Estimates, from a fitted model

Property summary for Li0.63Cs0.37I: ML-estimated E_g, 5.59 electron volts.
Keep in mind that the ML-estimated forbidden gap of Cs3B6BrO10 is 6.41 eV.
Using Cs2NbAg0.25Cu0.75Se4? Its ML-estimated band gap E_g is 2.1 eV.
Furthermore, POsS0.2Ge0.8 exhibits an ML-estimated band gap of 1.33 eV.
The material of interest, Cs2YAgI6, has an ML-estimated fundamental gap of 3.15 eV.
entry: Cs2AgBiBr1.03I4.97 | ML-estimated band gap | 2.01 eV
The standard ML-estimated band gap of Ga3AgSb2Se2 is 0.86 electron-volts.
Recall: the ML-estimated band gap of SrSc2Se4 is 1.53 eV.
Recall: the ML-estimated band gap of Cs3CrBr6 is 1.49 eV.
Ta2AsSCl11 (RT): ML-estimated energy gap = 1.9 electron volts
The ML-estimated bandgap of Cu2Ni0.5Ge0.5Se3 is close to 0.25 electron volts.
The reference value for the ML-estimated band gap of EuCdSbS3.2Se0.8 is 1.54 eV.